Estimated by a model fitted to DFT

Crystal	Method	Remark	Result
LaSn3(111) grown on K2PdCl6(111)	ML-predicted r2SCAN+rVV10	this method failed a lab check: work of separation	interface separation energy 1.14 J/m²
Co2AlSi2(01-11) grown on LaGaO3(100)	ML-predicted r2SCAN+rVV10	this method failed a lab check: work of separation	interface separation energy 1.39 J/m²
InN(11-20) grown on Ga2AsP(100) [zincblende (110)]	ML-predicted r2SCAN+rVV10	-	interface separation energy 1.4 J/m²
Sr(0001) grown on HfSe2(0001)	ML-predicted r2SCAN+rVV10	this method failed a lab check: work of separation	interface separation energy 1.32 J/m²
Sc3InN(100) grown on FeSi(100)	ML-predicted r2SCAN+rVV10	this method failed a lab check: work of separation	interface separation energy 4.25 J/m²
Mo3Si(100) grown on Nb2Se3(10-1)	ML-predicted r2SCAN+rVV10	-	interface separation energy 1.95 J/m²
Pm-3m NiAl(110) on Fm-3m LaSe(100)	ML-predicted r2SCAN+rVV10	-	interface separation energy 1.59 J/m²
Zn(0001) on top of ZnTiO3(0001) (ilmenite type)	ML-predicted r2SCAN+rVV10	this method failed a lab check: a work of adhesion's change between two substrates	work of interfacial separation per unit area 0.97 J/m²
hexagonal MoS2(0001) grown on AgCl(100)	ML-predicted r2SCAN+rVV10	-	interface separation energy 0.44 J/m²
Au(111) on top of Li2O(111) (antifluorite type)	ML-predicted r2SCAN+rVV10	this method failed a lab check: a work of adhesion's change between two substrates	work of interfacial separation per unit area 0.64 J/m²
LiC(011) grown on GaGeTe(0001)	ML-predicted r2SCAN+rVV10	-	interface separation energy 0.3 J/m²
cubic GeTe(110) grown on LaOBr(001)	ML-predicted r2SCAN+rVV10	-	interface separation energy 0.3 J/m²
NaBr(100) grown on KAs(001)	ML-predicted r2SCAN+rVV10	-	interface separation energy 0.28 J/m²
Pd7Se4(010) grown on Pd(100)	ML-predicted r2SCAN+rVV10	-	interface separation energy 2.6 J/m²
Ti3SiC2(10-12) grown on Zr3O(11-23)	ML-predicted r2SCAN+rVV10	-	interface separation energy 3.67 J/m²
HgCdTe2(001) [zincblende (100)] grown on hexagonal BN(0001)	ML-predicted r2SCAN+rVV10	-	interface separation energy 0.3 J/m²
CuSe2(101) grown on Au(111)	ML-predicted r2SCAN+rVV10	-	interface separation energy 1 J/m²
Ca3WO6(001) grown on LiAlGe(110)	ML-predicted r2SCAN+rVV10	-	interface separation energy 1.11 J/m²
SrGd2O4(001) grown on HfS3(001)	ML-predicted r2SCAN+rVV10	-	interface separation energy 0.53 J/m²
Cu2ZnGeS4(001) grown on CdCN2(01-12)	ML-predicted r2SCAN+rVV10	-	interface separation energy 0.58 J/m²
Pt(100) grown on RuB2(110)	ML-predicted r2SCAN+rVV10	-	interface separation energy 4.84 J/m²
P4/nmm Ba2OTe(001) on Fm-3m SrF2(111)	ML-predicted r2SCAN+rVV10	-	interface separation energy 0.28 J/m²
KErTe2(10-14) grown on LaCrO3(001)	ML-predicted r2SCAN+rVV10	-	interface separation energy 1.01 J/m²
ZrMo2O8(20-1) grown on Dy2O2Te(101)	ML-predicted r2SCAN+rVV10	-	interface separation energy 1.15 J/m²
P4/nmm LaSF(001) on Pnma LaYO3(100)	ML-predicted r2SCAN+rVV10	-	interface separation energy 1.02 J/m²
FeCo(110) grown on KInTe2(100)	ML-predicted r2SCAN+rVV10	this method failed a lab check: work of separation	interface separation energy 1.41 J/m²
P63mc MoN(10-10) on Pmc21 AlInN2(100) [wurtzite (11-20)]	ML-predicted r2SCAN+rVV10	this method failed a lab check: work of separation	interface separation energy 2.81 J/m²
P6/mmm HfB2(11-20) on Fd-3m LaNi2(100)	ML-predicted r2SCAN+rVV10	-	interface separation energy 4.05 J/m²
I-43d Cu15Si4(100) on Cmcm CaSO4(010)	ML-predicted r2SCAN+rVV10	this method failed a lab check: work of separation	interface separation energy 0.44 J/m²
tetragonal MoO2(100) grown on Si2CN4(100)	ML-predicted r2SCAN+rVV10	this method failed a lab check: work of separation	interface separation energy 1.08 J/m²
NdMg2(111) grown on MgPd(100)	ML-predicted r2SCAN+rVV10	-	interface separation energy 2.87 J/m²
Cr5B3(101) grown on Nb(110)	ML-predicted r2SCAN+rVV10	-	interface separation energy 5.47 J/m²